Machine-learning estimates for known or invented materials (not first-principles results).

Calculations on Ag(001) on TaC(001) (rock salt structure) with ML-r2SCAN+rVV10 (remark: this method failed a lab check) yield a work of separation of 1.67 J/m². Calculations on Ba8CuAu2Zn (space group P2/m, monoclinic) with ML-r²SCAN yield an energy of formation of -0.27 eV/atom. With ML-r²SCAN, we obtain for the (111) face of LuKO3 (space group Pnma, orthorhombic) an ionization energy of 3.36 eV. Calculations on BeZn2Te2Cl2 (space group P-4, tetragonal) with ML-r2SCAN+rVV10 yield a hole mass of 0.67 m_e. Calculations on amorphous La15.4Zr11.1Y4.7Nb4.7O64.1 with ML-r2SCAN+rVV10 (remark: a learned potential made the glass) yield a density of 5.73 g/cm³. Calculations on Ni3B/ZnO(0001) with ML-r²SCAN yield an interface energy of 1.80 J/m². With ML-r²SCAN, we obtain for HgAlAsSe (space group P2_1/c, monoclinic) an electronic permittivity by r2SCAN of 8.5. Calculations on amorphous Hf59Y30Sr11 oxide with ML-r2SCAN+rVV10 (remark: a learned potential made the glass) yield a formation energy of -3.75 eV/atom. With ML-r2SCAN+rVV10, we obtain for amorphous Sn69Zr31 oxide (remark: a learned potential made the glass) a Young's modulus of 130 GPa. Calculations on La6Ir4Pd (space group I-42m, tetragonal) with ML-r²SCAN yield a shear modulus of 18.4 GPa. Calculations on the interface of LaInO3 with SrZrO3 (substrate: SrZrO3(001)) with an ML model of a dielectric-dependent hybrid + spin-orbit coupling (remark: this method failed a lab check) yield a hole barrier from the first layer into the second of 0.67 eV. Calculations on amorphous CoZrW (atomic ratio Co:Zr:W = 89:8:3) with ML-r²SCAN (remark: a learned potential made the glass) yield a density of 9.11 g/cm³.